Machine-learning estimates, not calculations

Formula	Theory	Remark	Work of separation [J/m²]
HoTl(110)/BaF2(111) junction	ML-predicted r2SCAN+rVV10	this method failed a lab check: work of separation	0.8
TiRu(110)/trigonal SiO2(10-10) junction	ML-predicted r2SCAN+rVV10	this method failed a lab check: work of separation	3.33
Ga(010) deposited on brookite-structured TiO2(001)	ML-predicted r2SCAN+rVV10	this method failed a lab check: a work of adhesion's change between two substrates	0.75
K2MgH4(001)/BaSe(100) junction	ML-predicted r2SCAN+rVV10	-	0.28